compound	theory	remark	n-type Schottky barrier [eV]
Cr/Si(111), with segregated Ga	ML-r²SCAN with HSE06 band edges	this method failed a lab check	0.51
TiTe on 3C-SiC(110)	ML-r²SCAN with HSE06 band edges	this method failed a lab check	0.30